Machine-learning estimates, not calculations

Within ML-HSE06, Y on Si's site next to a vacancy of Si in Si2N2O in Cmc21 is found to have an association energy (EF at the VBM, isolated defects minus complex) of 2.11 eV.
Within estimated HSE06, Mo migration by the interstitial mechanism in ZnTe in F-43m (zinc-blende, charge +2) is found to have a migration barrier of 1.12 eV.
Within estimated HSE06, a sulfur–hydrogen defect pair (S_O–H_i) in α-aluminium oxide (remark: shallow levels aren't counted) is found to have a (5+/3+) level relative to the valence band maximum of 0.17 eV.
A vacancy of Hf next to a vacancy of Hf in monoclinic HfO2 in P21/c was studied in estimated HSE06 (remark: shallow levels aren't counted), where its (0/2-) level relative to the valence band maximum equals 1.73 eV.
Hf_i migration in calcium fluoride (CaF2) in Fm-3m (fluorite-type, q = +1) was studied in surrogate HSE06, where its migration barrier equals 2.01 eV.
A fluorine–lithium defect pair (F_O–Li_i) in alpha-quartz silicon dioxide was studied in ML-estimated HSE06 (remark: shallow levels aren't counted), where its (0/2-) level relative to the valence band maximum equals 7.66 eV.
A carbon–oxygen defect pair (C_In–O_i) in bixbyite indium sesquioxide in Ia-3 was studied in surrogate HSE06, where its association energy (EF at midgap, isolated defects minus complex) equals 1.26 eV.
Within surrogate HSE06, a germanium–palladium defect pair (Ge_C–Pd_Si) in β-silicon carbide (remark: shallow levels aren't counted) is found to have a (0/1-) level relative to the valence band maximum of 1.3 eV.
A scandium–strontium defect pair (Sc_Ga–Sr_Ga) in zinc-blende gallium(III) arsenide was studied in estimated HSE06, where its association energy (Sc_Ga^{0} + Sr_Ga^{1-} ⇌ (Sc_Ga-Sr_Ga)^{1-}, isolated defects minus complex) equals 0 eV.
Sn_i migration in titania (TiO2) in I4_1/amd (anatase, q = 0) was studied in ML-predicted HSE06, where its migration barrier equals 1.04 eV.
A sodium–titanium defect pair (Na_Zr–Ti_Zr) in m-zirconium oxide was studied in surrogate HSE06, where its association energy (neutral defects, isolated defects minus complex) equals 1.01 eV.
Within ML-HSE06, a tin–manganese defect pair (Sn_Si–Mn_i) in silicon-I is found to have an association energy (Sn_Si^{0} + Mn_i^{1+} ⇌ (Sn_Si-Mn_i)^{1+}, isolated defects minus complex) of 0.17 eV.
Within estimated HSE06, a boron–barium defect pair (B_Al–Ba_Al) in rhombohedral perovskite lanthanum aluminum oxide is found to have an association energy (neutral defects, isolated defects minus complex) of 0.94 eV.
Within estimated HSE06, a sodium–yttrium defect pair (Na_Ga–Y_In) in CuAu-I ordered In0.5Ga0.5As in P-4m2 (ordered mixed crystal) (remark: shallow levels aren't counted) is found to have a (1-/2-) level relative to the valence band maximum of 0.26 eV.
Within surrogate r²SCAN, Nb migration by the interstitial mechanism in BN in F-43m (zinc-blende, charge +1) is found to have a migration barrier of 2.13 eV.
A fluorine–hydrogen defect pair (F_i–H_i) in ordered Hf0.5Zr0.5O2 in Pc (ordered mixed crystal) was studied in ML-estimated HSE06 (remark: shallow levels aren't counted), where its (0/2-) level's depth below the conduction band minimum equals 1.43 eV.
A lithium–yttrium defect pair (Li_Mg–Y_Mg) in rock-salt magnesia was studied in ML-predicted HSE06 (remark: shallow levels aren't counted), where its (1+/0) level relative to the valence band maximum equals 0.05 eV.
Within estimated r²SCAN, Se_i migration in tungsten disulphide (WS2) in P6_3/mmc (bulk 2H, q = 0) is found to have a migration barrier of 0.89 eV.
Hf on Ti's site next to interstitial Cl in tetragonal SrTiO3 in I4/mcm was studied in estimated HSE06, where its association energy (EF at midgap, isolated defects minus complex) equals -0.01 eV.
A cobalt–hydrogen defect pair (Co_i–H_i) in diamond-cubic germanium in Fd-3m was studied in ML-HSE06, where its association energy (neutral defects, isolated defects minus complex) equals 1.5 eV.
Within estimated HSE06, a boron–gallium defect pair (B_Si–Ga_Si) in β-silicon nitride is found to have an association energy (B_Si^{1-} + Ga_Si^{1-} ⇌ (B_Si-Ga_Si)^{2-}, isolated defects minus complex) of -0.53 eV.
A boron–niobium defect pair (B_In–Nb_In) in zinc-blende indium(III) phosphide in F-43m was studied in ML-HSE06 (remark: shallow levels aren't counted), where its (1+/0) level relative to the valence band maximum equals 1 eV.
A carbon–scandium defect pair (C_Ga–Sc_Ga) in cubic gallium(III) phosphide was studied in ML-predicted HSE06, where its association energy (C_Ga^{0} + Sc_Ga^{0} ⇌ (C_Ga-Sc_Ga)^{0}, isolated defects minus complex) equals 0.33 eV.
Re migration by the vacancy mechanism in Ga2O3 in C2/m (β-phase, on Ga's site, paired with a vacancy of Ga, charge -1) was studied in ML-estimated r²SCAN, where its migration barrier equals 3.14 eV.
Br_i migration in stannic oxide (SnO2) in P4_2/mnm (rutile, q = -1) was studied in estimated r²SCAN, where its migration barrier equals 0.34 eV.
A manganese–tin defect pair (Mn_Zr–Sn_Zr) in zirconium orthosilicate (ZrSiO4) in I4_1/amd was studied in ML-estimated HSE06 (remark: shallow levels aren't counted), where its (2-/4-) level relative to the valence band maximum equals 5.56 eV.
Within ML-estimated HSE06, Mg on C's site next to interstitial O in C in Fd-3m (remark: shallow levels aren't counted) is found to have a (1-/2-) level's depth below the conduction band minimum of 1.09 eV.
Within ML-estimated HSE06, a boron–lanthanum defect pair (B_Ga–La_Ga) in wurtzite gallium(III) nitride in P6_3mc is found to have an association energy (B_Ga^{0} + La_Ga^{1+} ⇌ (B_Ga-La_Ga)^{1+}, isolated defects minus complex) of 0.91 eV.
Al on Mo's site next to a vacancy of S in 2H-MoS2 in P63/mmc was studied in surrogate HSE06, where its association energy (EF at midgap, isolated defects minus complex) equals 0.58 eV.
Vacancy-assisted diffusion of substitutional indium on molybdenum sites in molybdenum (Mo) in Im-3m (bcc) was studied in ML-predicted r²SCAN, where its migration barrier equals 1.7 eV.
Within surrogate HSE06, Sr migration by the interstitial mechanism in ZnS in F-43m (zinc-blende, charge +2) is found to have a migration barrier of 1.09 eV.
Within ML-predicted HSE06, a tungsten–nitrogen defect pair (W_In–N_i) in IGZO (InGaZnO4) in P2/m (ordered mixed crystal) is found to have an association energy (W_In^{2+} + N_i^{0} ⇌ (W_In-N_i)^{2+}, isolated defects minus complex) of 1.77 eV.